We used a machine-learned model to estimate what the named method would give for every value below; these are not calculations or measurements. Some random noise has been added.

Our surrogate r2SCAN estimate of the best-site segregation energy (interface minus semiconductor interior) for Be at a site normally held by Si at the buried interface of amorphous Ti0.6Zn0.4O1.6-covered SiGe(001) (remark: an idealized interface; a learned potential made the glass) is -1.21 eV.
The predicted bulk-to-interface segregation energy for the Mg_Si substitutional defect placed at the Sr5Si3-on-SiGe(001) interface (remark: an idealized interface), using surrogate r2SCAN, is -1.6 eV.
Next is one Bi atom in place of a host Si atom at the interface of VRh3 on SiGe(001) (remark: an idealized interface), where surrogate r2SCAN puts the dopant segregation energy at -1.52 eV.
The segregation energy (final minus initial energy as the dopant leaves the semiconductor interior for the best interface site) for Se on a host lattice site where ScSi meets Ge(001) (remark: an idealized interface), according to surrogate r2SCAN, is -2.82 eV.
The surrogate r2SCAN functional places the interface segregation energy for a single Zn interstitial at the interface between amorphous TiO2 and Ge(001) (remark: an idealized interface; a learned potential made the glass) at about -3.1 eV.
The surrogate r2SCAN prediction for the segregation energy of the amorphous ErLaO3/Si(001) heterointerface hosting the Mg_Si substitutional defect (remark: an idealized interface; a learned potential made the glass) is -0.62 eV.
Applied to a substitutional Ge atom at an interface site in the ScPd3 (relaxed from COD 1523568)/Si(111) stack (remark: an idealized interface), surrogate r2SCAN gives the minimum segregation energy (interface minus semiconductor interior, at the most favourable site) as 0.1 eV.
